- potassium dihydrogen phosphate (Pna2₁, #33): ML-r²SCAN electron polaron mass 1.14 m_e
- As₂K₂O₆Zr (P3̄m1, #164): ML-r²SCAN r2SCAN gap without the coupling 3.95 eV
- F₆Fr₂GaNa (Fm3̄m, #225): ML-r²SCAN+SOC conduction spin splitting 0.0 meV
- Mo8Cr (I4/mmm): ML-r²SCAN resistivity times mean free path along worst axis 10.3 ×10⁻¹⁶ Ω m²
- B₄BaBi₂O₁₀ (P2₁/c, #14), F substitutional on O (FO): ML-HSE (remark: further charges may be stable) transition level below conduction band (0/-1) 0.62 eV
- Al₄O₁₂Ru₂Zn₃ (C2/m, #12): ML-r²SCAN+U lead of parallel spins over the best other order -5 meV per magnetic atom
- Bi(0001) in contact with MoB(110): ML-r²SCAN+rVV10 (remark: this method failed a lab check) work of adhesion (at most twice the metal's surface energy) 0.62 J/m²
- C₁₁H₁₁CdNO₅ (P1̄, #2): ML-r²SCAN+rVV10 Young's modulus 22.4 GPa
- BaNbPt₄ (C2/m, #12): ML-r²SCAN interband ε2 (5 eV) 8.45
- La4GeBiTe2 (P2/m): ML-r²SCAN+rVV10 colour CIELAB (L*) 63.8
- Ca2Mn4Sn5O16 (Cm): ML-r²SCAN reflectance below the gap 0.115
- FeIrMoPt (C2/m, #12): ML-r²SCAN states at the Fermi level 0.586 per eV per atom
- In₃O₅Rb (P2₁2₁2₁, #19), T = 300 K: ML-r²SCAN median speed (heat carriers) 2.07 km/s
- Cu₁₅Hf₉W (P3, #143): ML-r²SCAN size of the spin polarisation at Fermi level 2.9 %
- Ge₂Mg₂PSb₃(110) surface (C2, #5), from the bulk band edges: ML-HSE electron affinity 3.78 eV
- Mg2NiAg (P4/mmm): ML-r²SCAN permittivity at 633 nm (ε1) -7.5